Surrogate-model predictions

rutile (TiO2), Fe–Nb complex (Fe_Ti–Nb_Ti) / surrogate HSE06 hybrid DFT (remark: shallow levels aren't counted) / transition level below conduction band (0/-1): 0.37 eV
α-quartz GeO2 (P3121), K–Sn complex (K_Ge–Sn_Ge) / ML-HSE06 hybrid DFT (remark: shallow levels aren't counted) / transition level below conduction band (+2/+1): 4.84 eV
B3 AlAs, Be–F complex (Be_Al–F_As) / ML-estimated HSE06 hybrid DFT (remark: shallow levels aren't counted) / transition level below conduction band (+1/-1): 0.7 eV
cubic Y2O3 (Ia-3), Hf on Y's site next to In on Y's site / estimated HSE06 hybrid DFT (remark: shallow levels aren't counted) / transition level below conduction band (+1/-1): 0.67 eV
monoclinic ZrO2, Be–F complex (Be_i–F_i) / ML-estimated HSE06 hybrid DFT (remark: shallow levels aren't counted) / transition level below conduction band (+2/+1): 4.52 eV
zinc-blende Si0.5Ge0.5, As–Au complex (As_Si–Au_Ge), ordered alloy / surrogate HSE06 hybrid DFT (remark: shallow levels aren't counted) / transition level below conduction band (+1/0): 1.09 eV
monoclinic HfO2 (P21/c), Be–Sr complex (Be_Hf–Sr_Hf) / ML-predicted HSE06 hybrid DFT (remark: shallow levels aren't counted) / transition level below conduction band (-1/-2): 4.33 eV
β-Ga2O3 (C2/m), Cd on Ga's site next to interstitial vanadium (V, which isn't a vacancy) / ML-HSE06 hybrid DFT (remark: shallow levels aren't counted) / transition level below conduction band (+2/+1): 1.79 eV
wurtzite GaN (P63mc), F–C complex (F_N–C_i) / ML-predicted HSE06 hybrid DFT (remark: shallow levels aren't counted) / transition level below conduction band (+1/0): 0.84 eV
bixbyite In2O3, B–N complex (B_In–N_O) / ML-HSE06 hybrid DFT (remark: shallow levels aren't counted) / transition level below conduction band (0/-1): 0.38 eV
sapphire (Al2O3), C–Li complex (C_Al–Li_Al) / ML-HSE06 hybrid DFT (remark: shallow levels aren't counted) / transition level below conduction band (-3/-5): 1.33 eV
diamond cubic Si (Fd-3m), Sc on Si's site next to Ti on Si's site / estimated HSE06 hybrid DFT (remark: shallow levels aren't counted) / transition level below conduction band (+1/0): 0.89 eV
2H-AlN, Nb–Ni complex (Nb_Al–Ni_i) / ML-HSE06 hybrid DFT (remark: shallow levels aren't counted) / transition level below conduction band (0/-1): 0.55 eV
beta-Si3N4, As–O complex (As_Si–O_N) / ML-estimated HSE06 hybrid DFT (remark: shallow levels aren't counted) / transition level below conduction band (0/-2): 1.34 eV